formula & symmetry & method & result \\
\hline
Mn4 S9 V2 & P$\bar{3}$c1, no. 165 & ML-r2SCAN+U & magnetisation 0.79 T \\
Co1 In1 N2 & I$\bar{4}$2d, no. 122 & ML-DFT (r2SCAN) & largest longitudinal e 0.6 C/m² \\
O2 Se1 Sn1 Sr1 & P4/mmm, no. 123 & ML-r2SCAN+rVV10 & states at Fermi level 0.07 per eV per atom \\
Ac1 Cr2 Na1 O8 & P$\bar{3}$m1, no. 164 & ML-DFT (r2SCAN) & estimated least direct gap 3.1 eV \\